Al4 Ir1 O1 (space group Pmma, orthorhombic) by ML-r²SCAN => mean linear thermal expansion at 300 K 8.9 ppm/K
As4 Ca1 Ge1 Na1 Sn3 (space group R-3m, rhombohedral) by ML-r2SCAN+rVV10, quasi-harmonic to first order => mean linear thermal expansion at 300 K by r2SCAN 15.3 10⁻⁶/K
Ca3 Cd1 Ga4 O10 (space group Pca21, orthorhombic) by ML-r2SCAN, quasi-harmonic to first order => mean linear thermal expansion at 300 K by r2SCAN 8.3 10⁻⁶/K
CaNbP2 (space group Cmmm) by ML-r2SCAN, quasi-harmonic to first order => mean linear thermal expansion at 300 K by r2SCAN 11.4 10⁻⁶/K
Y2ScN3 (space group C2/m) by ML-r²SCAN => mean linear thermal expansion at 300 K 9.1 ppm/K
Mg2SiO4 (magnesium orthosilicate) (space group I-42d, tetragonal) by ML-r2SCAN, quasi-harmonic to first order => mean linear thermal expansion at 300 K by r2SCAN 0.5 10⁻⁶/K
Mn1 O3 V1 (space group R-3, rhombohedral) by ML-r²SCAN => mean linear thermal expansion at 300 K 8.4 ppm/K
Ca5Co3Si6MoO23 (space group P-4m2) by ML-r²SCAN => mean linear thermal expansion at 300 K 7.3 ppm/K